Estimates, from a fitted model

Columns: ML-estimated Debye temperature [K]; ML-estimated thermal conductivity k [W/(m K)]; ML-estimated volume per atom V₀ [Å³]; ML-estimated thermal expansion coefficient [10⁻⁶/K]
TiCd2 250 23.5 19.5 17
BaCuSi₂ 360 14.1 22 13
Sn₀.₈₁Al₀.₁₉O 320 3.59 17.0 13
SrSbPd 220 19.7 26 17
TmWP₄ 450 8.4 16.4 8
Rb₂Pt₃Te₄ 120 1.29 31 27
LuAlAs4 300 2.41 21 10
Ir₃O 310 25.6 12.8 6.1
ZrPtAs 270 4.98 17.1 11
HoGa₅Ni [P4/mmm] 330 37.0 17.1 15
Na₃LaC₃O₉ 400 1.56 12.3 20
TaRuAl 350 13.4 15.3 7.6
LuMn₄Ga [F-43m] 340 6.2 15.3 16
HfZrTiMoAs 310 11.9 18.1 8
Ca₂Ba₂CoAs₂O₂ 250 1.41 22 15
Ca₀.₉₉Cd₀.₀₁O 640 19.0 13.8 13
MnS₆ 220 2.67 23 22
CaPrO₃ 420 3.12 14.7 10
Y2ZnS4 310 3.11 24 8
YFe₄H₂ 430 10.6 11.5 12
Rb2Y3ClO5 330 2.05 18.7 15
Pd₀.₀₅₄Rh₁.₀₂₆Ge 340 8.6 14.8 12
ErBCu3 320 28.3 13.3 12
LaIr5Rh 280 17.2 17.1 6.8